Estimates, from a fitted model

For each compound: ML-estimated transverse sound velocity [km/s]; ML-estimated highest phonon frequency [cm-1]
Hf2.76Pt0.24AlCN 3.27 646
K₀.₉Ni₀.₁EuFe₄As₄ 2.29 309
K₄YF₇ 2.49 425
YbSb0.12Bi1.88 1.46 138
LuNi₀.₉₅Co₀.₀₅Sb 2.58 203
I4/mmm YCu₂.₇₈Ga₉.₂₂ 2.66 260
P63/mmc Zr3GeC2 4.19 603
IrPd₃ 2.29 216
Zr₀.₇₈Ti₀.₂₂ 2.35 189
Mg₃Ti₃Bi₂O₁₂ 3.19 824
KCdAs 2.06 185
Mg₃CrTePb₂O₁₃ 2.83 848
KCuTe₂ 1.53 185
Zr₂TmC 2.81 466
LuNi₀.₉Co₀.₁Sb 2.58 210
YGePt 2.39 234